These calculated values have been blurred a little, so none is exact

GaAs, pair made of In at the Ga position and an As vacancy by approximate HSE06 hybrid DFT (remark: v_As can rearrange into a lower defect) → binding energy (positive if they attract) (In_Ga(0) + v_As(+1) → In_Ga–v_As(+1)) 0.28 eV
ordered Hf0.5Zr0.5O2 [Pc], pair made of Al at the Zr position and Ta at the Hf position, compositionally ordered alloy by approximate HSE06 hybrid DFT → transition level above valence band (+1/0) 1.45 eV
corundum (Al2O3), pair made of C at the O position and F at the O position by approximate HSE06 hybrid DFT (remark: C_O–F_O(+5) may not be converged; the host may rearrange around C_O–F_O(+5); C_O(+4) may not be converged) → binding energy (positive if they attract) (C_O(+4) + F_O(+1) → C_O–F_O(+5)) -1.11 eV
zinc-blende Si0.5Ge0.5, pair made of P at the Ge position and a Ge vacancy, compositionally ordered alloy by approximate HSE06 hybrid DFT (remark: P_Ge–v_Ge(+1) can rearrange into a lower defect; P_Ge–v_Ge can rearrange into a lower defect; v_Ge(0) can rearrange into a lower defect) → binding energy (positive if they attract) (P_Ge(+1) + v_Ge(0) → P_Ge–v_Ge(+1)) -0.04 eV
quartz (SiO2) [P3_221], pair made of Al at the Si position and F at the O position by approximate HSE06 hybrid DFT (remark: the host may rearrange around F_O(0)) → binding energy (positive if they attract) (between neutral defects) 6.62 eV
rutile GeO2 [P42/mnm], F on O's site next to a vacancy of O by approximate HSE06 hybrid DFT → binding energy (positive if they attract) (F_O(+1) + v_O(+2) → F_O–v_O(+3)) -0.57 eV
anatase TiO2 [I4_1/amd], pair made of Mg at the Ti position and Y at the Ti position by approximate HSE06 hybrid DFT (remark: the host may rearrange around Mg_Ti–Y_Ti(0)) → binding energy (positive if they attract) (between neutral defects) 1.78 eV
Ru [P63/mmc], Ni migration by the vacancy mechanism, hcp, on Ru's site, paired with a vacancy of Ru by approximate r2SCAN meta-GGA → migration barrier (in all three dimensions) 2.28 eV
4H-SiC [P6_3mc], pair made of a Si vacancy and an O interstitial by approximate HSE06 hybrid DFT (remark: v_Si–O_i(0) can rearrange into a lower defect; v_Si–O_i can rearrange into a lower defect; v_Si can rearrange into a lower defect) → binding energy (positive if they attract) (between neutral defects) 3.12 eV
ZnO, pair made of Ag at the Zn position and a Zn vacancy by approximate HSE06 hybrid DFT → transition level above valence band (+1/0) -0.32 eV
2H-MoS2 [P6_3/mmc], pair made of Cl at the S position and N at the S position by approximate HSE06 hybrid DFT → transition level above valence band (0/-1) 0.98 eV
InP, pair made of O at the P position and Sn at the In position by approximate HSE06 hybrid DFT → binding energy (positive if they attract) (O_P(+1) + Sn_In(+1) → O_P–Sn_In(+2)) -0.48 eV
GaN, pair made of As at the N position and Zn at the Ga position by approximate HSE06 hybrid DFT (remark: As_N–Zn_Ga(+3) can rearrange into a lower defect; As_N–Zn_Ga can rearrange into a lower defect) → transition level above valence band (+3/+1) -0.48 eV
m-HfO2, pair made of Nb at the Hf position and Sn at the Hf position by approximate HSE06 hybrid DFT → binding energy (positive if they attract) (Nb_Hf(-1) + Sn_Hf(-2) → Nb_Hf–Sn_Hf(-3)) 0.27 eV
zinc-blende BN, P_{i} migration, +1 charge state by approximate HSE06 hybrid DFT (remark: At the highest saddle the closed shell isn't the lowest electronic state) → migration barrier (in all three dimensions) 4.04 eV
Si, pair made of a substitutional Sn atom and a N interstitial by approximate HSE06 hybrid DFT → binding energy (positive if they attract) (Fermi level at mid-gap) 0.86 eV